Q: What does ML-DFT (r2SCAN) give for ReRbON in Pca21 (300 K)?
A: The heat-carrier mean free path (median) is 14.3 nm.

Q: What does ML-DFT (r2SCAN) give for InBa3AsP2 in P-1 (300 K)?
A: The heat-carrier mean free path (median) is 26.2 nm.

Q: What does ML-DFT (r2SCAN) give for AgFe2CdF11 in P-1 (300 K)?
A: The heat-carrier mean free path (median) is 7.8 nm.

Q: What does ML-DFT (r2SCAN) give for Nb2Mg2BaO8 in I41/acd (300 K)?
A: The heat-carrier mean free path (median) is 26.5 nm.

Q: What does ML-r2SCAN+rVV10 give for Ga3InSb4 in P63mc (300 K)?
A: The heat-carrier mean free path (median) is 214 nm.

Q: What does ML-r2SCAN+rVV10 give for Ba2TeS in R-3m (300 K)?
A: The heat-carrier mean free path (median) is 26.7 nm.

Task: estimate the ML-DFT (r2SCAN) result for Au2LaO4Br in P4/mmm (300 K).
Answer: heat-carrier mean free path (median) 27.6 nm

Q: What does ML-DFT (r2SCAN) give for TiPbRa2O6 in Amm2 (300 K)?
A: The heat-carrier mean free path (median) is 21.3 nm.

Q: What does ML-DFT (r2SCAN) give for Ag2BeGeS4 in I-4 (at 300 K)?
A: The heat-carrier mean free path (median) is 10.9 nm.

Task: estimate the ML-r2SCAN+rVV10 result for GaCa2SiP in P21/m (300 K).
Answer: heat-carrier mean free path (median) 20.0 nm

Task: estimate the ML-DFT (r2SCAN) result for SnMg6O8 in Fm-3m (300 K).
Answer: heat-carrier mean free path (median) 44 nm

Q: What does ML-DFT (r2SCAN) give for BaCdC2N4 in P21 (300 K)?
A: The heat-carrier mean free path (median) is 22.0 nm.